Predictions of a model fitted to DFT (not simulated directly).

With ML-HSE06 with spin–orbit coupling, we obtain for the In0.25Al0.25Ga0.5As0.75P0.25/CdS heterojunction, coherently strained to (110)-oriented In0.125Ga0.875P (remark: this method failed a lab check) a hole barrier from In0.25Al0.25Ga0.5As0.75P0.25 into CdS of 1.24 eV.